ML-r2SCAN+U gives CoZrTeO₆ [P3̄1c, #163] a stiffness coefficient c12 of 145 GPa. ML-r²SCAN gives Ca₆Pd₃PtO₁₂ [P1̄, #2] (at 300 kelvin) a lattice thermal conductivity of 3.7 W m⁻¹ K⁻¹. ML-r²SCAN predicts that Mn₂VSb [Imm2, #44] has a ΔH_f (incl. SOC) of -0.12 eV atom⁻¹. ML-r²SCAN gives Li8SnGe7O12 [R3] a mass density of 4.09 g/cm³. ML-LDA predicts that NaCu₂S₂ [P3̄m1, #164] has a magnetic moment of 0.000 μB/atom. ML-r2SCAN+U+rVV10 predicts that CaUNiO2F8 [P-1] has a longitudinal elastic wave velocity (v_l) of 3.82 km s⁻¹. ML-r2SCAN+U shifted to the HSE06 gap gives LaV₁₁Co₃O₃₀ [P1̄, #2] a birefringence Δn at 589 nm of 0.223. ML-r2SCAN+rVV10 predicts that anti-ThCr2Si2-type Gd₂BiO₂(001)/orthorhombic GeS(100) has an interface dipole potential step ΔV of 0.00 eV.